The following values are all machine-learning estimates of the named functional's results, rather than calculations or measurements. Some random noise has been added.

[ML-estimated HSE06] The binding energy (positive if they attract) (between neutral defects) for Ta on Si's site next to interstitial Ti in diamond cubic Si (Fd-3m) is 1.6 eV.
Evaluating the capture energy (drop in energy on adding one neutral interstitial to the neutral cluster) for nitrogen at an interstitial site added to a single Te2V defect in diamond-cubic germanium (Fd-3m, No. 227) with ML-estimated HSE06 gives about 2.3 eV.
The complex binding energy (neutral pair from neutral constituents, positive = bound) that ML-estimated HSE06 assigns to the O–Nb complex (O(i)–Nb(Ge)) in α-Ge is 2.2 eV.
[ML-estimated HSE06] The binding energy (positive if they attract) (between neutral defects) for the S–Ru complex (S_Si–Ru_i) in zinc-blende SiGe (an ordered alloy) is 1.2 eV.
